README: all listed values are machine-learned estimates of what the stated method would give and should not be cited as calculations or measurements. Some random noise has been added.

Entry for N occupying one Si site at the interface that SiGe (110) forms with Ir₂Si (remark: an idealized interface): surrogate r2SCAN bulk-to-interface segregation energy = -0.02 eV.
Going by surrogate r2SCAN, the interface segregation energy (referenced to the dopant inside the semiconductor, negative if the best interface site attracts it) for a single Ni interstitial at an interface site in the Ru/Si (111) stack (remark: an idealized interface) should be about -1.6 eV.
As for Ni (001) bonded to bixbyite-type In₂O₃ (110) with 0.42 ML of N in between (remark: not checked against measurements), the separation energy per unit area (after relaxation, impurity kept on the side that minimizes the energy) with surrogate r2SCAN comes out at about 0.9 J m⁻².
Our surrogate r2SCAN estimate of the segregation energy (energy change on moving the dopant from inside the semiconductor to its most stable interface site) for an interstitial O atom at the SiGe (110) face beneath a layer of TaB₂ (AlB2 type) (remark: an idealized interface) is -1.4 eV.
Surrogate HSE06 puts the pairing energy (positive means attraction) for neutral defects for Cu on Mg's site next to Sb on O's site in MgO (Fm-3m) at 1.8 eV.
The surrogate r2SCAN functional places the interfacial dopant segregation energy for a single Ge atom replacing Si placed at the Pb-on-Si (111) interface (remark: an idealized interface) at -0.03 eV.
